README: all listed values are machine-learned estimates of what the stated method would give and should not be cited as calculations or measurements. Some random noise has been added.

Entry for a single palladium adatom directly beside bismuth occupying one Se site in ML MoSe2: ML-predicted DFT-HSE06 pair dissociation energy (energy needed to split the neutral pair into isolated neutral defects) = 1.6 eV.
Evaluating the binding energy (positive if they attract) (between neutral defects) for the complex formed by a P-for-Zn substitution and a Se-for-Te substitution (P_Zn–Se_Te) in cubic zinc telluride with ML-predicted DFT-HSE06 gives 0.7 eV.
For the N–Na complex (N_As–Na_Ga) in zinc-blende gallium(III) arsenide (F-43m, #216), the binding energy Eb (neutral pair from neutral constituents, energy cost of separating the pair) at the ML-predicted DFT-HSE06 level of theory is 1.2 eV.
The predicted binding energy (positive if they attract) (between neutral defects) for chlorine replacing oxygen next to gallium replacing scandium in cubic scandium sesquioxide, using ML-predicted DFT-HSE06, is 1.3 eV.
Question: For a defect pair of substitutional Mg on the B site and substitutional Cl on the N site in h-BN, what is the complex binding energy (energy released on pairing) for neutral pair from neutral constituents in ML-predicted DFT-HSE06? Answer: about 7.39 eV.
Question: For a pair made of hafnium at an interstitial site and a phosphorus dopant on an arsenic site (Hf(i)–P(As)) in cubic boron arsenide (F-43m), what is the E_b (positive = bound) for neutral pair from neutral constituents in ML-predicted DFT-HSE06? Answer: about 0.9 eV.
